Rough figures, taken from calculations and perturbed at random

alpha-quartz SiO2 in P3221, extra, interstitial oxygen atom / approximate HSE06 / transition level above valence band (+1/0) 0.38 eV
monoclinic ZrO2, Ta atom occupying a Zr site beside Ge substituting for Zr / approximate HSE06 / pair binding energy (Ge_Zr(-2) + Ta_Zr(+1) → Ge_Zr–Ta_Zr(-1)) 0.47 eV
baddeleyite-type HfO2, indium replacing a hafnium atom next to an extra, interstitial copper atom / approximate HSE06 (remark: the host may rearrange around In_Hf–Cu_i(-2); the host may rearrange around In_Hf–Cu_i(-3); some electrons of In_Hf–Cu_i(-3) may be the host's own; a lower state of In_Hf–Cu_i(-3) may be missing) / position of the -2/-3 level above the VBM 5.21 eV
wurtzite BeO, vacancy-mediated Sc_Be (V_Be partner), q = -1 / approximate HSE06 / migration barrier (within the (0 0 1) plane) 2.37 eV
rock-salt MgO, -3 state of the Li_Mg–V_Mg complex / approximate r2SCAN (remark: The guest and the vacancy have formal charges of one sign, so they may repel, and be kept together only by the definition) / kinetic barrier to long-range diffusion (in all three dimensions) 1.51 eV
bixbyite Sc2O3, substitutional Mg on the Sc sublattice paired with substitutional N on the O sublattice / approximate HSE06 / binding energy for all-neutral constituents 2.36 eV
germanium, nearest-neighbour pair of an interstitial O atom and Ga at a site normally held by Ge / approximate HSE06 / binding energy for E_F pinned at the valence band's top -0.28 eV
cubic Y2O3 in Ia-3, Al at an Y site paired with a N_O substitution / approximate HSE06 / binding energy when E_F lies at the conduction band's bottom -0.04 eV
Hf0.5Zr0.5O2 in hafnia's polar orthorhombic form, with Hf and Zr in alternate (001) planes, tantalum in place of one hafnium atom / approximate HSE06 / ε(+1/0) referenced to the valence band edge 4.35 eV
alpha-Al2O3, Si_Al substitution next to a Ti_Al substitution / approximate HSE06 / binding energy (positive if they attract) (Si_Al(+1) + Ti_Al(0) → Si_Al–Ti_Al(+1)) 0.73 eV
zinc-blende GaAs in F-43m, Ga_As-V_As pair / approximate HSE06 (remark: Ga_As–v_As(-3) can rearrange into a lower defect; Ga_As–v_As can rearrange into a lower defect; v_As can rearrange into a lower defect) / binding energy (Fermi level at the conduction band's bottom) 0.12 eV
zinc-blende GaSb, Ga_Sb-Te_Sb complex / approximate HSE06 / reaction energy gain for Ga_Sb(-2) + Te_Sb(+1) → Ga_Sb–Te_Sb(-1) 0.71 eV
zinc-blende SiGe in F-43m, complex of P at a Si site and a Sn_Ge substitution, an ordered alloy / approximate HSE06 (remark: P_Si–Sn_Ge(+1) can rearrange into a lower defect; P_Si(+1) can rearrange into a lower defect; Sn_Ge(0) can rearrange into a lower defect) / binding energy (positive if they attract) (P_Si(+1) + Sn_Ge(0) → P_Si–Sn_Ge(+1)) 0.07 eV
zinc-blende CdTe, Ag_Cd-H_i pair / approximate HSE06 / fixed-charge binding energy (q = 0) 0.81 eV
wurtzite AlN, interstitial N next to interstitial N / approximate HSE06 / (+1/0) level measured from the valence band maximum 2.49 eV
rutile TiO2, substitutional F on the O site directly beside a vacancy left by a missing Ti atom / approximate HSE06 (remark: sensitive to the host's soft mode; F_O–v_Ti(+2) can rearrange into a lower defect; the host may rearrange around F_O–v_Ti(+2); a lower state of F_O–v_Ti(+2) may be missing; F_O–v_Ti can rearrange into a lower defect; the host may rearrange around v_Ti(0)) / complex binding energy for total charge +2 0.49 eV
4H-SiC, complex of an extra, interstitial C atom and a F interstitial / approximate HSE06 (remark: the host may rearrange around C_i–F_i(+3)) / binding energy (positive if they attract) (C_i(+2) + F_i(+1) → C_i–F_i(+3)) 1.39 eV
ZrSiO4, interstitial Co [+1], zircon-type, unpaired electrons: 2 / approximate HSE06 (remark: By the program's test, r2SCAN's top is a crossing of two electronic states, and not a smooth saddle) / activation energy for migration (along [0 0 1]) 0.72 eV
Y3Al5O12 in Ia-3d, Li migration by the interstitial mechanism, garnet, charge +1 / approximate HSE06 / migration barrier (in all three dimensions) 0.89 eV
silicon, N_Si-H_i pair / approximate HSE06 / binding energy (positive if they attract) (between neutral defects) 2.95 eV
SnO2, Mg_Sn–V_Sn complex, q = -6, rutile / approximate r2SCAN (remark: r2SCAN's barrier changed by -0.51 eV from the smaller supercell to the larger, so it may not be converged in the cell's size; The guest and the vacancy have formal charges of one sign, so they may repel, and be kept together only by the definition; In r2SCAN a form with the empty site further from the guest, or the host further rearranged, lies up to 1.0 eV below the lowest compact form; In r2SCAN, at the lowest form, a mostly filled level lies 0.35 eV above the host's conduction edge, so with that method's gap the defect may not hold this charge there) / migration barrier (in all three dimensions) 1.82 eV
wurtzite GaN in P63mc, single Be atom replacing Ga as a nearest neighbour of the Al_Ga substitutional defect / approximate HSE06 / energy gain upon Al_Ga(0) + Be_Ga(0) → Al_Ga–Be_Ga(0) 0 eV
hexagonal GeO2, P_Ge-V_Ge pair / approximate HSE06 (remark: P_Ge–v_Ge(-3) may not be converged; P_Ge–v_Ge can rearrange into a lower defect) / position of the -1/-3 level above the VBM 3.77 eV
hexagonal BN, one C atom in place of a host N atom as a nearest neighbour of an empty N lattice site / approximate HSE06 (remark: C_N–v_N(0) has rearranged away from the named sites) / binding energy of the complex formed via C_N(-1) + v_N(+1) → C_N–v_N(0) 2.27 eV